Surrogate-model predictions for materials that may not exist (not calculations)

Task: estimate the ML-r2SCAN+rVV10 result for non-crystalline BON<sub>0.33</sub> (remark: a learned potential made the glass).
Answer: formation energy -2.08 eV/atom

Task: estimate the ML-r2SCAN+rVV10 result for amorphous As53Sb7S28Se12 (remark: a learned potential made the glass).
Answer: formation energy -0.01 eV/atom

Task: estimate the ML-r2SCAN+rVV10 result for amorphous B79H21 at 2.515 g/cm³ (remark: a learned potential made the glass).
Answer: formation energy 0.22 eV/atom

Q: What does ML-r2SCAN+rVV10 give for non-crystalline HfO<sub>2</sub>–La<sub>2</sub>O<sub>3</sub>–Nb<sub>2</sub>O<sub>5</sub> (65.8 mol% HfO<sub>2</sub>, 24.8 mol% La<sub>2</sub>O<sub>3</sub>, 9.4 mol% Nb<sub>2</sub>O<sub>5</sub>) (remark: a learned potential made the glass)?
A: The formation energy is -3.64 eV/atom.

Q: What does ML-r2SCAN+rVV10 give for amorphous In52Sn26Hf22 oxide (remark: a learned potential made the glass)?
A: The formation energy is -2.24 eV/atom.

Q: What does ML-r2SCAN+rVV10 give for non-crystalline P<sub>2</sub>O<sub>5</sub>–SiO<sub>2</sub> (94.2 mol% P<sub>2</sub>O<sub>5</sub>, 5.8 mol% SiO<sub>2</sub>) (remark: a learned potential made the glass)?
A: The formation energy is -2.20 eV/atom.

Task: estimate the ML-r2SCAN+rVV10 result for non-crystalline Ti<sub>13</sub>In<sub>11</sub>Se<sub>21</sub>S<sub>55</sub> (at.%) (remark: a learned potential made the glass).
Answer: formation energy -0.56 eV/atom

Task: estimate the ML-r2SCAN+rVV10 result for non-crystalline Ge<sub>26</sub>As<sub>29</sub>Te<sub>6</sub>Se<sub>39</sub> (at.%) (remark: a learned potential made the glass).
Answer: formation energy -0.06 eV/atom

Task: estimate the ML-r2SCAN+rVV10 result for non-crystalline Zn<sub>81</sub>Cl<sub>19</sub> (at.%, 2.281 g/cc) (remark: a learned potential made the glass).
Answer: formation energy -0.15 eV/atom

Q: What does ML-r²SCAN give for amorphous Mo74N11Si7B8 (remark: a learned potential made the glass)?
A: The formation energy is 0.02 eV/atom.

Task: estimate the ML-r²SCAN result for a-Fe<sub>82</sub>La<sub>4</sub>B<sub>14</sub> (at.%) (remark: a learned potential made the glass).
Answer: formation energy 0.08 eV/atom

Task: estimate the ML-r2SCAN+rVV10 result for non-crystalline Ga<sub>20</sub>Te<sub>38</sub>S<sub>42</sub> (at.%) (remark: a learned potential made the glass).
Answer: formation energy -0.27 eV/atom

Q: What does ML-r2SCAN+rVV10 give for non-crystalline In<sub>2</sub>O<sub>3</sub>-ZnO-Ga<sub>2</sub>O<sub>3</sub> (molar ratio 40.2:48.5:11.4) (remark: a learned potential made the glass)?
A: The formation energy is -1.75 eV/atom.

Task: estimate the ML-r2SCAN+rVV10 result for amorphous Sb35As34Se31 (remark: a learned potential made the glass).
Answer: formation energy -0.01 eV/atom

Task: estimate the ML-r2SCAN+rVV10 result for amorphous Sn69Al20In11 oxide (remark: a learned potential made the glass).
Answer: formation energy -2.00 eV/atom

Q: What does ML-r2SCAN+rVV10 give for non-crystalline Al<sub>0.72</sub>B<sub>0.28</sub>O<sub>1.25</sub>N<sub>0.17</sub> (remark: a learned potential made the glass)?
A: The formation energy is -2.78 eV/atom.